Surrogate-model predictions

surrogate HSE06 hybrid DFT gives molybdenum incorporated on the gallium sublattice complexed with a vanadium interstitial in beta-Ga$_{2}$O$_{3}$ [No. 12] a binding energy (positive if they attract) (Mo_Ga(+1) + vanadium_i(+2) → Mo_Ga–vanadium_i(+3)) of -0.69 eV.
estimated HSE06 predicts that Mg on Zn's site next to interstitial N in zinc-blende ZnS [F-43m] has an energy gain upon Mg_Zn(0) + N_i(+2) → Mg_Zn–N_i(+2) of 0.27 eV.
estimated HSE06 predicts that Mn on Ca's site next to a vacancy of Ca in fluorite CaF2 has a complex binding energy with E_F at the conduction band's bottom of -0.91 eV.
ML-estimated HSE06 gives a single N interstitial next to Be at a site normally held by C in 4H-SiC a defect-pair binding energy for Be_C(-1) + N_i(+1) → Be_C–N_i(0) of 2.96 eV.
estimated HSE06 predicts that As on Al's site next to Y on Al's site in wurtzite AlN [P63mc] has a binding energy of the complex formed via As_Al(+2) + Y_Al(0) → As_Al–Y_Al(+2) of 0.19 eV.
surrogate HSE06 gives Ge on Si's site next to interstitial N in α-quartz SiO2 a binding energy of the pair in charge state +1 of 0.12 eV.
ML-HSE06 predicts that a Sc_In substitution next to Y replacing a Ga atom in CuAu-type InGaAs2 (an ordered alloy) has a binding energy (positive if they attract) (Sc_In(0) + Y_Ga(0) → Sc_In–Y_Ga(0)) of 0.01 eV.
estimated HSE06 predicts that the first-neighbour pair formed by Ta at a site normally held by Y and the S_O substitutional defect in bixbyite Y2O3 has an energy gain upon S_O(0) + Ta_Y(-1) → S_O–Ta_Y(-1) of 0.97 eV.